Properties predicted by machine learning for possibly hypothetical materials:

monoclinic PaGaBr₅ (space group C2/c) by ML-HSE => predicted band gap 3.18 eV